# Neural-network predictions for possibly hypothetical materials (not calculations)

When amorphous Si0.94Mg0.06O1.29N0.43 is calculated with ML-r2SCAN with HSE06's shift (remark: a learned potential made the glass; this method failed a lab check), the real part of the refractive index at 633 nm is 1.621.
We ran ML-r2SCAN with HSE06's shift on amorphous Si0.48Bi0.4Al0.12O0.71N0.68 (remark: a learned potential made the glass; this method failed a lab check) and found that its real part of the refractive index at 633 nm is 2.193.
We ran ML-r2SCAN with HSE06's shift on amorphous Si70B19Al6Na5 oxide (remark: a learned potential made the glass; this method failed a lab check) and found that its real part of the refractive index at 633 nm is 1.465.
We ran ML-r2SCAN with HSE06's shift on amorphous (Nb2O5)0.361(TiO2)0.639 (remark: a learned potential made the glass; this method failed a lab check) and found that its real part of the refractive index at 633 nm is 2.295.
When amorphous (SiO2)0.63(SrO)0.23(ZnO)0.14 is calculated with ML-r2SCAN with HSE06's shift (remark: a learned potential made the glass; this method failed a lab check), the real part of the refractive index at 633 nm is 1.593.
When amorphous Zr0.46Y0.32B0.22O0.61N0.75 is calculated with ML-r2SCAN with HSE06's shift (remark: a learned potential made the glass; this method failed a lab check), the real part of the refractive index at 633 nm is 2.398.
We ran ML-r2SCAN with HSE06's shift on amorphous (SrO)0.63(SiO2)0.37 (remark: a learned potential made the glass; this method failed a lab check) and found that its real part of the refractive index at 633 nm is 1.696.
We ran ML-r2SCAN with HSE06's shift on amorphous Bi62N31H7 (at.%, ρ = 2.609 g/cm³) (remark: a learned potential made the glass; this method failed a lab check) and found that its real part of the refractive index at 633 nm is 2.99.
We ran ML-r2SCAN with HSE06's shift on amorphous Te68Ti20Si12 oxide (remark: a learned potential made the glass; this method failed a lab check) and found that its real part of the refractive index at 633 nm is 2.129.
When amorphous (Al2O3)0.326(P2O5)0.225(SiO2)0.45 is calculated with ML-r2SCAN with HSE06's shift (remark: a learned potential made the glass; this method failed a lab check), the real part of the refractive index at 633 nm is 1.513.
When amorphous Hf51Ti24Y14La11 oxide is calculated with ML-r2SCAN with HSE06's shift (remark: a learned potential made the glass; this method failed a lab check), the real part of the refractive index at 633 nm is 2.131.
We ran ML-r2SCAN with HSE06's shift on amorphous Zr58Hf27La15 oxynitride with 13% N (remark: a learned potential made the glass; this method failed a lab check) and found that its real part of the refractive index at 633 nm is 2.243.
We ran ML-r2SCAN with HSE06's shift on amorphous (SiO2)0.586(MgO)0.366(B2O3)0.047 (remark: a learned potential made the glass; this method failed a lab check) and found that its real part of the refractive index at 633 nm is 1.545.
We ran ML-r2SCAN with HSE06's shift on amorphous Si64P25Mg11 oxide (remark: a learned potential made the glass; this method failed a lab check) and found that its real part of the refractive index at 633 nm is 1.489.
When amorphous (HfO2)0.726(La2O3)0.14(Y2O3)0.083(Al2O3)0.051 is calculated with ML-r2SCAN with HSE06's shift (remark: a learned potential made the glass; this method failed a lab check), the real part of the refractive index at 633 nm is 2.035.
We ran ML-r2SCAN with HSE06's shift on amorphous Si0.9Zr0.1O0.53N0.98 (remark: a learned potential made the glass; this method failed a lab check) and found that its real part of the refractive index at 633 nm is 1.949.
We ran ML-r2SCAN with HSE06's shift on amorphous Zn0.63Zr0.37O0.76N0.41 (remark: a learned potential made the glass; this method failed a lab check) and found that its real part of the refractive index at 633 nm is 2.342.
We ran ML-r2SCAN with HSE06's shift on amorphous (SnO2)0.765(Ga2O3)0.147(WO3)0.059(In2O3)0.029 (remark: a learned potential made the glass; this method failed a lab check) and found that its real part of the refractive index at 633 nm is 2.042.
We ran ML-r2SCAN with HSE06's shift on amorphous Y60Zr20Hf14Si6 oxide (remark: a learned potential made the glass; this method failed a lab check) and found that its real part of the refractive index at 633 nm is 2.016.
We ran ML-r2SCAN with HSE06's shift on amorphous B75Al13Si12 oxynitride with 15% N (remark: a learned potential made the glass; this method failed a lab check) and found that its real part of the refractive index at 633 nm is 1.545.
We ran ML-r2SCAN with HSE06's shift on amorphous (HfO2)0.813(La2O3)0.099(TiO2)0.088 (remark: a learned potential made the glass; this method failed a lab check) and found that its real part of the refractive index at 633 nm is 2.094.
When amorphous (In2O3)0.54(La2O3)0.23(SnO2)0.23 is calculated with ML-r2SCAN with HSE06's shift (remark: a learned potential made the glass; this method failed a lab check), the real part of the refractive index at 633 nm is 2.088.
We ran ML-r2SCAN with HSE06's shift on amorphous (Al2O3)0.412(ZrO2)0.473(Ta2O5)0.115 (remark: a learned potential made the glass; this method failed a lab check) and found that its real part of the refractive index at 633 nm is 1.943.
When amorphous Hf56Si23Nb21 oxynitride with 9% N is calculated with ML-r2SCAN with HSE06's shift (remark: a learned potential made the glass; this method failed a lab check), the real part of the refractive index at 633 nm is 2.057.
When amorphous Zn44Sn32Ni24 oxide is calculated with ML-r2SCAN with HSE06's shift (remark: a learned potential made the glass; this method failed a lab check), the real part of the refractive index at 633 nm is 2.065.
We ran ML-r2SCAN with HSE06's shift on amorphous La2O3–Ta2O5–ZrO2 (69.1 mol% La2O3, 12.7 mol% Ta2O5, 18.2 mol% ZrO2) (remark: a learned potential made the glass; this method failed a lab check) and found that its real part of the refractive index at 633 nm is 2.089.
We ran ML-r2SCAN with HSE06's shift on amorphous Si0.91Ca0.09O0.76N0.76 (remark: a learned potential made the glass; this method failed a lab check) and found that its real part of the refractive index at 633 nm is 1.779.
We ran ML-r2SCAN with HSE06's shift on amorphous ZrO2–HfO2–SiO2 (67 mol% ZrO2, 24 mol% HfO2, 9 mol% SiO2) (remark: a learned potential made the glass; this method failed a lab check) and found that its real part of the refractive index at 633 nm is 2.119.
When amorphous (SiO2)0.601(Al2O3)0.266(B2O3)0.133 is calculated with ML-r2SCAN with HSE06's shift (remark: a learned potential made the glass; this method failed a lab check), the real part of the refractive index at 633 nm is 1.520.
When amorphous (SnO2)0.78(Al2O3)0.146(Ga2O3)0.073 is calculated with ML-r2SCAN with HSE06's shift (remark: a learned potential made the glass; this method failed a lab check), the real part of the refractive index at 633 nm is 1.978.
When amorphous Al51In49 oxide is calculated with ML-r2SCAN with HSE06's shift (remark: a learned potential made the glass; this method failed a lab check), the real part of the refractive index at 633 nm is 1.885.
We ran ML-r2SCAN with HSE06's shift on amorphous Hf0.6Al0.25Zr0.15O0.27N1.07 (remark: a learned potential made the glass; this method failed a lab check) and found that its real part of the refractive index at 633 nm is 2.563.